According to ML-r²SCAN, SnCuMgLa2 (space group P4/mbm) has a heat of formation of -0.4 eV per atom.